Rb2BeSiS4 (C2/c) / ML-r2SCAN+rVV10 / rigidity modulus: 15.2 GPa
amorphous TiO2-GeO2-Al2O3 (molar ratio 56:29.7:14.3) / ML-r2SCAN+rVV10 (remark: a learned potential made the glass) / formation energy: -2.84 eV per atom
Pm-3m LaMg(100) on Pm-3m TbZn(110) / ML-r2SCAN+rVV10 (remark: this method failed a lab check) / ideal work of separation (W_sep): 1.79 J/m^2
NdFeP2O8 (I4_1/amd, tetragonal), Pt-on-Fe substitution, defect formation energy minimized over growth conditions / ML-r2SCAN with HSE06 band edges (remark: further charges may be stable) / defect formation enthalpy with the Fermi energy at midgap: 1.63 eV